According to ML-r2SCAN meta-GGA, the (100) KGeON surface (P2_12_12_1) has a surface formation energy of 0.95 J/m2.

At the ML-r2SCAN meta-GGA level, the (001) surface of YN (Cmcm) shows a surface formation energy of 1.19 J/m2.

According to ML-r2SCAN meta-GGA, the (001) HfMg3N4 surface (Immm) has a surface formation energy of 1.10 J/m2.

According to ML-r2SCAN meta-GGA, the (0001) Tl2PtAs2S6 surface (P-3) has a surface formation energy of 0.10 J/m2.

According to ML-r2SCAN meta-GGA, the (001) Y2Pd2Si3 surface (Cmcm) has a surface formation energy of 1.45 J/m2.

According to ML-r2SCAN meta-GGA, the (103) Ti3Hg2B4 surface (Immm) has a surface formation energy of 1.61 J/m2.

According to ML-r2SCAN meta-GGA, the (012) Y4BiS2 surface (Cmcm) has a surface formation energy of 0.90 J/m2.

At the ML-r2SCAN meta-GGA level, the (102) Ga2SnTe surface (I-42d) shows a surface formation energy of 0.55 J/m2.